Estimated by a model fitted to DFT

formula  case  method  result
monoclinic HfO2  Al_Hf-Be_i complex  ML-estimated HSE06  neutral complex dissociation energy 4.11 eV
4H-SiC  single Ga atom replacing Si paired with S on the Si sublattice at nearest-neighbour distance  ML-estimated HSE06  pair binding energy (Ga_Si(-1) + S_Si(0) → Ga_Si–S_Si(-1)) 0.21 eV